Neural-network predictions for materials that may not exist (not simulated directly):

At the ML-DFT (r2SCAN) level, Be3Zr on HfO2 (remark: a learned potential made the glass; this method failed a lab check) shows an effective work function of 3.56 eV.
According to ML-r2SCAN+rVV10, Bi2GeTe4(0001) with a CaCd2As2(0001) overlayer (remark: this method failed a lab check) has a work of separation of 0.45 J/m².
According to ML-r2SCAN, quasi-harmonic to first order, Ir7Co3 (C2/m, #12) has a mean linear thermal expansion at 300 K by r2SCAN of 7.9 10⁻⁶/K.
According to ML-RPBE, Y2Ca3Sb4(100) (I4/mmm, #139) has an adsorption energy of C by RPBE of 3.77 eV.
According to ML-DFT (r2SCAN), the (100) surface of Y5Au4In (P4/mmm) has a surface energy of 1.27 J/m².
At the ML-r2SCAN+rVV10 with HSE06 band edges level, monolayer HfSe2 on Sc(10-10) (remark: this method failed a lab check) shows an electron barrier of 0.27 eV.
According to ML-r2SCAN+rVV10, C13H22O4 (P-1) has a hole mass of 13.7 m_e.
At the ML-DFT (r2SCAN) level, Ga6Y2Ca (P6/mmm, #191) shows a bulk modulus of 72 GPa.
At the ML-DFT (r2SCAN) level, Ga2Co3O6 (R3m, #160) shows a mean lattice thermal conductivity with one isotope of each element at 300 K by the Boltzmann equation in r2SCAN of 13.3 W/(m K).
According to ML-DFT (r2SCAN), OsSc8La2C6 (Fm-3, #202) has an energy of formation of -0.43 eV per atom.
At the ML-r2SCAN with HSE06's shift level, amorphous Fe82Al12Sc6 oxide (remark: a learned potential made the glass; this method failed a lab check) shows an estimated Tauc gap of 3.89 eV.
At the ML-r2SCAN with hybrid band edges level, amorphous Sc0.8Tm0.2O1.09N0.27 on monolayer WS2 (remark: a learned potential made the glass; this method failed a lab check; 4f levels left out) shows an electron barrier of 2.37 eV.
According to ML-r2SCAN+rVV10, BeS(11-20) (P6_3mc, #186) has an ionization potential of 6.79 eV.
According to ML-r2SCAN+rVV10, CrB4(100) with a Zr2Ni(110) overlayer, coincidence cell 3 (remark: this method failed a lab check) has a work of separation of 5.42 J/m².
According to ML-DFT (r2SCAN), Ag3V4Ba3 (Cmcm, #63) has a plasma frequency of 1.65 eV.
At the ML-r2SCAN with HSE06's shift level, amorphous Sc17.2Si8.2Al6.1W4.3O64.2 (remark: a learned potential made the glass; this method failed a lab check) shows an estimated Tauc gap of 4.72 eV.